{"compound": "cesium manganese ferrocyanide", "space_group": "P4_2/nmc", "system": "interstitial Mn (Mn_i) diffusion, ion charge: 2, path: the easiest", "method": "ML-r2SCAN on a learned potential's paths", "Em [eV]": 1.11}
{"compound": "BaAg4Ga6", "space_group": "P-6m2", "system": "Ba migration by the vacancy mechanism, path: the easiest", "method": "ML-r2SCAN on a learned potential's paths", "Em [eV]": 2.70}
{"compound": "LaMgAlTe4", "space_group": "I-4", "system": "Te vacancy hopping, ion charge: -2, path: the easiest", "method": "ML-r2SCAN on a learned potential's paths", "Em [eV]": 0.96}
{"compound": "Al2In3Si4Ni6Pd3", "space_group": "P4/mmm", "system": "interstitial In (In_i) diffusion, path: the easiest", "method": "ML-r2SCAN on a learned potential's paths", "Em [eV]": 0.49}